Surrogate-model predictions

ML-HSE06 run on rutile (titania), Sn dopant on a Ti site neighboring an interstitial H atom (remark: shallow levels aren't counted) finished: (+/0) defect level above the top of the valence band = 3.18 eV
ML-HSE06 run on ordered Hf₀.₅Zr₀.₅O₂ (Pc, no. 7), As dopant on an O site neighboring a Zr vacancy, ordered alloy structure finished: binding energy for As(O)[5+] + V(Zr)[2−] -> (As(O)–V(Zr))[3+] (positive if bound) = 7.22 eV
estimated HSE06 run on germanium, Ta substitutional neighboring an interstitial N atom finished: binding energy for Fermi energy at the conduction band edge (positive if bound) = 1.08 eV
ML-HSE06 run on 2H-MoS2 (P63/mmc), C on Mo's site next to Re on Mo's site finished: binding energy for C(Mo)[−] + Re(Mo)[0] -> (C(Mo)–Re(Mo))[−] (positive if bound) = 0.79 eV